Properties predicted by machine learning for real and hypothetical materials.

When the (100) surface plane of monoclinic Ta2MoTe6 (tantalum molybdenum telluride) [Cm] is calculated with ML-r2SCAN+rVV10, the specific surface energy is 0.2 J/m2.
When the (10-14) surface of Cs4AsO3 [R-3m] is calculated with ML-r2SCAN+rVV10, the work function φ is 1.7 eV.
When Ba7Sr8ZrBi8 [Pm] is calculated with ML-r2SCAN+rVV10, the formation energy is -0.9 eV per atom.
When the Ti2PSe2 bilayer is calculated with ML-r2SCAN+rVV10 (remark: this method failed a lab check), the reversible work of separation per unit interface area is 0.37 J/m2.